Output of a DFT surrogate for known or invented materials.

[ML-r2SCAN with HSE06 band edges] La4Ge2S7Se3 (I41/amd), Ge-site vacancy, growth conditions most conducive to defect formation (remark: further charges may be stable): formation energy with the Fermi level at midgap = 1.67 eV